Properties predicted by machine learning for real and hypothetical materials (not first-principles results)

We ran ML-HSE on a Co atom occupying a Zn lattice site (Co_Zn) in ZnBeSi₂N₄ (No. 82) (remark: further charges may be stable) and found that its (-1/0) acceptor level above the valence band is 4.00 eV.
We ran ML-r2SCAN with HSE06 band edges on an In atom occupying an Y lattice site (In_Y) in yttrium fluoride (No. 62) (remark: further charges may be stable) and found that its (-1/0) acceptor level above the valence band is 7.20 eV.
When a vanadium atom occupying an In lattice site in yttrium indium oxide (No. 33) is calculated with ML-HSE (remark: further charges may be stable), the (-1/0) acceptor level above the valence band is 3.75 eV.
We ran ML-HSE on a Nb atom occupying a Ba lattice site (Nb_Ba) in Fr₂BaP₂O₆ (No. 166) (remark: further charges may be stable) and found that its (-1/0) acceptor level above the valence band is 5.12 eV.
We ran ML-HSE on N on S's site in HfTiS6 (P-1) (remark: further charges may be stable) and found that its (-1/0) acceptor level above the valence band is 0.84 eV.
When Sb on the Na site (Sb_Na) in NaMnSb (sodium manganese antimonide) (No. 129) is calculated with ML-DD-RSH-CAM (remark: further charges may be stable), the (-1/0) acceptor level above the valence band is 1.24 eV.
We ran ML-r2SCAN with HSE06 band edges on Li on Ca's site in Ca3MgO4 (Cmmm) (remark: further charges may be stable) and found that its (-1/0) acceptor level above the valence band is 0.88 eV.
When a vacant S site (Va_S) in Zn₂O₃S (No. 156) is calculated with ML-DD-RSH-CAM (remark: further charges may be stable), the (-1/0) acceptor level above the valence band is 3.90 eV.
We ran ML-r2SCAN with HSE06 band edges on a Li atom occupying an O lattice site (Li_O) in BGO (bismuth germanate) (remark: further charges may be stable) and found that its (-1/0) acceptor level above the valence band is 3.17 eV.
When a vacant Si site (Va_Si) in W₂Si₃As₃S₄ (No. 149) is calculated with ML-r2SCAN+rVV10 with HSE06 band edges (remark: further charges may be stable), the (-1/0) acceptor level above the valence band is 0.63 eV.
When B on the P site (B_P) in Fr₃BP₂ (No. 14) is calculated with ML-HSE (remark: further charges may be stable), the (-1/0) acceptor level above the valence band is 1.31 eV.
When a Co atom occupying an As lattice site (Co_As) in La₃AlAs₄ (lanthanum aluminum arsenide) (No. 215) is calculated with ML-HSE (remark: further charges may be stable), the (-1/0) acceptor level above the valence band is 0.45 eV.
When a Mg atom occupying an In lattice site (Mg_In) in ordered In₀.₈₇₅Al₀.₁₂₅P (No. 216) is calculated with ML-r2SCAN+rVV10 with HSE06 band edges (remark: further charges may be stable), the (-1/0) acceptor level above the valence band is 0.05 eV.
We ran ML-HSE on a Sn atom occupying an As lattice site (Sn_As) in cobalt triarsenide (No. 204) (remark: further charges may be stable) and found that its (-1/0) acceptor level above the valence band is 0.00 eV.
We ran ML-HSE on Li on Cd's site in Cd4TeSeS2 (I-42m) (remark: further charges may be stable) and found that its (-1/0) acceptor level above the valence band is 0.14 eV.
We ran ML-HSE on a N atom occupying a S lattice site (N_S) in ullmannite-type BiIrS (remark: further charges may be stable) and found that its (-1/0) acceptor level above the valence band is 0.62 eV.
We ran ML-r2SCAN with HSE06 band edges on a W atom occupying a Ta lattice site (W_Ta) in tantalum pentoxide (No. 15) (remark: further charges may be stable) and found that its (-1/0) acceptor level above the valence band is 4.05 eV.
We ran ML-r2SCAN with HSE06 band edges on N on Se's site in Mg2ZnSeS2 (Cmc21) (remark: further charges may be stable) and found that its (-1/0) acceptor level above the valence band is 0.97 eV.
We ran ML-HSE on a Cr atom occupying a Sn lattice site (Cr_Sn) in In₄Sn₃O₁₂ (indium tin oxide) (No. 1) (remark: further charges may be stable) and found that its (-1/0) acceptor level above the valence band is 1.98 eV.
We ran ML-HSE on a C atom occupying a P lattice site (C_P) in ordered GaAs₀.₂₅P₀.₇₅ (No. 38) (remark: further charges may be stable) and found that its (-1/0) acceptor level above the valence band is 0.03 eV.
We ran ML-HSE on a Li atom occupying a Ca lattice site (Li_Ca) in Ca₃In₂Zr₃O₁₂ (calcium indium zirconium oxide) (No. 230) (remark: further charges may be stable) and found that its (-1/0) acceptor level above the valence band is 0.76 eV.
We ran ML-r2SCAN with HSE06 band edges on a Mo atom occupying a Sm lattice site (Mo_Sm) in samarium oxide (No. 62) (remark: further charges may be stable; 4f levels left out) and found that its (-1/0) acceptor level above the valence band is 3.78 eV.
We ran ML-r2SCAN+rVV10 with HSE06 band edges on a Pt atom occupying a Hg lattice site (Pt_Hg) in ordered Mg₀.₂₅Hg₀.₇₅Te (No. 38) (remark: further charges may be stable) and found that its (-1/0) acceptor level above the valence band is 0.55 eV.
When a Si atom occupying a N lattice site (Si_N) in ZnGa₂GeN₄ (No. 121) is calculated with ML-HSE (remark: further charges may be stable), the (-1/0) acceptor level above the valence band is 2.14 eV.
When a Mg atom occupying a Bi lattice site (Mg_Bi) in CaBi₂O₄ (calcium bismuth oxide) (No. 15) is calculated with ML-r2SCAN with HSE06 band edges (remark: further charges may be stable), the (-1/0) acceptor level above the valence band is 1.02 eV.
We ran ML-HSE on a Cu atom occupying a Be lattice site (Cu_Be) in Be₂SnSiAs₄ (No. 82) (remark: further charges may be stable) and found that its (-1/0) acceptor level above the valence band is 0.15 eV.
When C on Sb's site in Ca2In5Sb5 (Pnma) is calculated with ML-r2SCAN+rVV10 with HSE06 band edges (remark: further charges may be stable), the (-1/0) acceptor level above the valence band is 0.00 eV.
When a Zn atom occupying an In lattice site (Zn_In) in ordered Sc₀.₆In₀.₄N (No. 21) is calculated with ML-HSE (remark: further charges may be stable), the (-1/0) acceptor level above the valence band is 0.10 eV.
We ran ML-DD-RSH-CAM on a Sb atom occupying a Cd lattice site (Sb_Cd) in ordered CdTe₀.₇₅Se₀.₂₅ (No. 160) (remark: further charges may be stable) and found that its (-1/0) acceptor level above the valence band is 1.69 eV.
We ran ML-r2SCAN+rVV10 with HSE06 band edges on Ge on Te's site in La2GeTe4 (C2/m) (remark: further charges may be stable) and found that its (-1/0) acceptor level above the valence band is 0.60 eV.
When an Al atom occupying a Sn lattice site (Al_Sn) in ordered Sn₀.₅Ge₀.₅Se (No. 160) is calculated with ML-HSE (remark: further charges may be stable), the (-1/0) acceptor level above the valence band is 0.18 eV.
When Te on the S site (Te_S) in AgSbTeS (No. 62) is calculated with ML-r2SCAN+rVV10 with HSE06 band edges (remark: further charges may be stable), the (-1/0) acceptor level above the valence band is 1.18 eV.